Machine-learning estimates, not calculations

[ML-r2SCAN+rVV10] Ce(001) on Ti-ended Ti5Si3(10−11) (Mn5Si3 structure) (remark: this method has passed no lab check, and failed one on pairs that react): interface separation energy = 2.91 J/m2
[ML-r2SCAN+rVV10] ZnTiO3(10-14) (R-3) with a CuI(110) (F-43m) overlayer: work of separation per unit area = 0.42 J/m2
[ML-r2SCAN+rVV10] KBr(110) (Fm-3m) with a Nb5Se4(110) (I4/m) overlayer (remark: this method failed a lab check: work of separation): work of separation per unit area = 0.32 J/m2
[ML-r2SCAN+rVV10] Zr2Si(211) (I4/mcm) with a TbAs(100) (Fm-3m) overlayer: work of separation per unit area = 1.95 J/m2